Machine-learning estimates, not calculations

Task: estimate the estimated HSE06 result for interstitial C next to interstitial Cl in α-Al2O3 (remark: shallow levels aren't counted).
Answer: +2/+1 level, VBM-referenced 2.54 eV

Q: What does ML-predicted HSE06 give for a N_i interstitial next to interstitial Na in monoclinic HfO2 (remark: shallow levels aren't counted)?
A: The transition level above valence band (+3/+2) is 1.8 eV.